Eu3Ca2Cu2P4 (space group P-3m1) by ML-r2SCAN (remark: without LO-TO splitting) -> maximum zone-center phonon frequency (no LO-TO splitting) 300 cm⁻¹
LaRu12B6 (space group R-3m) by ML-r2SCAN (remark: without LO-TO splitting) -> maximum zone-center phonon frequency (no LO-TO splitting) 616 cm⁻¹
Li2Y2Be2Mo2O11 (space group P-1) by ML-r2SCANh (remark: without LO-TO splitting) -> maximum zone-center phonon frequency (no LO-TO splitting) 926 cm⁻¹
Li2Sc2B2TeO10 (space group P21/c) by ML-r2SCAN (remark: without LO-TO splitting) -> maximum zone-center phonon frequency (no LO-TO splitting) 1383 cm⁻¹
Mg2PtTiO6 (space group P21/c) by ML-r2SCAN (remark: without LO-TO splitting) -> maximum zone-center phonon frequency (no LO-TO splitting) 759 cm⁻¹
Y2CdSe4 (space group Fd-3m) by ML-r2SCAN+rVV10 (remark: without LO-TO splitting) -> maximum zone-center phonon frequency (no LO-TO splitting) 236 cm⁻¹
Gd2Mg3W2O12 (space group I4_1/acd) by ML-r2SCAN (remark: without LO-TO splitting) -> maximum zone-center phonon frequency (no LO-TO splitting) 897 cm⁻¹
YAsO4 (space group I4_1/amd) by ML-r2SCAN (remark: without LO-TO splitting) -> maximum zone-center phonon frequency (no LO-TO splitting) 895 cm⁻¹
Co2Sn3Te3 (space group C2) by ML-r2SCAN (remark: without LO-TO splitting) -> maximum zone-center phonon frequency (no LO-TO splitting) 243 cm⁻¹
SrWO4 (space group Pbcn) by ML-r2SCANh (remark: without LO-TO splitting) -> maximum zone-center phonon frequency (no LO-TO splitting) 952 cm⁻¹
MgGeN2 (space group Pna2_1) by ML-r2SCAN (remark: without LO-TO splitting) -> maximum zone-center phonon frequency (no LO-TO splitting) 781 cm⁻¹
Zn19Mo3O23 (space group P6_3/mcm) by ML-PBEsol+U (remark: without LO-TO splitting) -> maximum zone-center phonon frequency (no LO-TO splitting) 690 cm⁻¹
Ca2LaAlTe5 (space group Cmc2_1) by ML-r2SCAN+rVV10 (remark: without LO-TO splitting) -> maximum zone-center phonon frequency (no LO-TO splitting) 356 cm⁻¹
BaNiO3 (space group R-3m) by ML-r2SCAN+U (remark: without LO-TO splitting) -> maximum zone-center phonon frequency (no LO-TO splitting) 637 cm⁻¹
Ag3SiP7 (space group P21/m) by ML-r2SCAN (remark: without LO-TO splitting) -> maximum zone-center phonon frequency (no LO-TO splitting) 496 cm⁻¹
Sr2BiSbO6 (space group R-3) by ML-r2SCANh (remark: without LO-TO splitting) -> maximum zone-center phonon frequency (no LO-TO splitting) 694 cm⁻¹
Cs10AgAs6PH6O25 (space group P-1) by ML-r2SCAN (remark: without LO-TO splitting) -> maximum zone-center phonon frequency (no LO-TO splitting) 2985 cm⁻¹
Ca2SnS4 (space group P-1) by ML-r2SCAN+rVV10 (remark: without LO-TO splitting) -> maximum zone-center phonon frequency (no LO-TO splitting) 356 cm⁻¹
BaLaAgSe2S (space group Cmcm) by ML-r2SCAN+rVV10 (remark: without LO-TO splitting) -> maximum zone-center phonon frequency (no LO-TO splitting) 241 cm⁻¹
Y3CuO6 (space group Cmmm) by ML-r2SCAN+U (remark: without LO-TO splitting) -> maximum zone-center phonon frequency (no LO-TO splitting) 641 cm⁻¹
PtSnCO6 (space group P21) by ML-r2SCAN+rVV10 (remark: without LO-TO splitting) -> maximum zone-center phonon frequency (no LO-TO splitting) 1319 cm⁻¹
LiCrF6 (space group Pnma) by ML-r2SCAN+U (remark: without LO-TO splitting) -> maximum zone-center phonon frequency (no LO-TO splitting) 757 cm⁻¹
SrB4S7 (space group Pmn2_1) by ML-r2SCAN (remark: without LO-TO splitting) -> maximum zone-center phonon frequency (no LO-TO splitting) 782 cm⁻¹
Lu2Zr2O7 (space group Imm2) by ML-r2SCANh (remark: without LO-TO splitting) -> maximum zone-center phonon frequency (no LO-TO splitting) 769 cm⁻¹
Cs4Rb2Ti3N6 (space group P3m1) by ML-r2SCAN+rVV10 (remark: without LO-TO splitting) -> maximum zone-center phonon frequency (no LO-TO splitting) 838 cm⁻¹
In2CuGeSbS6 (space group Cc) by ML-r2SCAN (remark: without LO-TO splitting) -> maximum zone-center phonon frequency (no LO-TO splitting) 382 cm⁻¹
Sr2Ta2O7 (space group Fd-3m) by ML-HSE06 (remark: without LO-TO splitting) -> maximum zone-center phonon frequency (no LO-TO splitting) 909 cm⁻¹
K2CoF4 (space group Pnma) by ML-r2SCAN+U+rVV10 (remark: without LO-TO splitting) -> maximum zone-center phonon frequency (no LO-TO splitting) 519 cm⁻¹
CuC3N3H4I (space group C2/c) by ML-r2SCAN+rVV10 (remark: without LO-TO splitting) -> maximum zone-center phonon frequency (no LO-TO splitting) 3325 cm⁻¹
Bi4NbO8Br (space group Pbcn) by ML-r2SCAN (remark: without LO-TO splitting) -> maximum zone-center phonon frequency (no LO-TO splitting) 816 cm⁻¹
ordered Cd0.5Mg0.5Te (space group I-42d) by ML-r2SCAN (remark: without LO-TO splitting) -> maximum zone-center phonon frequency (no LO-TO splitting) 256 cm⁻¹
PbBiTiNbO7 (space group P41) by ML-r2SCANh (remark: without LO-TO splitting) -> maximum zone-center phonon frequency (no LO-TO splitting) 883 cm⁻¹